Estimated by a model fitted to DFT

| Compound | Functional | Remark | Result |
|---|---|---|---|
| tantalum(110) coating on titanium monosilicide (210) (FeB structure) | ML-estimated r2SCAN+rVV10 | this method has passed no lab check, and failed one on pairs that react | work of interfacial separation per unit area 4 J m-2 |
| Pnma zirconium monogermanide (110)/P2_1/c lanthanum tantalate (100) | ML-estimated r2SCAN+rVV10 | this method failed a lab check: work of separation | interface separation energy 1.48 J m-2 |
| Fm-3m yttrium dodecaboride (111)/P6_3/mmc Ta2GaC(0001) | ML-estimated r2SCAN+rVV10 | - | interface separation energy 8.02 J m-2 |
| I4/mmm Gd2BiO2(001) on Pnnm In4Se3(010) | ML-estimated r2SCAN+rVV10 | this method failed a lab check: work of separation | interface separation energy 1.3 J m-2 |
| P63/mmc AuSn(0001) on Im-3m K(111) | ML-estimated r2SCAN+rVV10 | - | interface separation energy 1.34 J m-2 |
| R-3m arsenic(0001)/Cmcm BaPdS2(010) | ML-estimated r2SCAN+rVV10 | this method failed a lab check: work of separation | interface separation energy 0.41 J m-2 |
| P4_2/mnm titanium dioxide (110)/F-43m indium antimonide (110) | ML-estimated r2SCAN+rVV10 | - | interface separation energy 0.62 J m-2 |
| I4_1/amd tin(101)/Im-3m lithium(110) | ML-estimated r2SCAN+rVV10 | - | interface separation energy 1.56 J m-2 |
| Pm-3m nickel monoaluminide (110)/R-3m NaErS2(10-14) | ML-estimated r2SCAN+rVV10 | this method failed a lab check: work of separation | interface separation energy 0.87 J m-2 |
| Pm-3m HoTl(100)/F-43m gallium phosphide (110) | ML-estimated r2SCAN+rVV10 | this method failed a lab check: work of separation | interface separation energy 2.28 J m-2 |
| Fd-3m ZrMo2(100)/Pbcn rhodium(III) oxide (100) | ML-estimated r2SCAN+rVV10 | this method failed a lab check: work of separation | interface separation energy 4.99 J m-2 |
| Fm-3m hafnium nitride (100)/P-62m Pd2Ge(10-10) | ML-estimated r2SCAN+rVV10 | - | interface separation energy 2.68 J m-2 |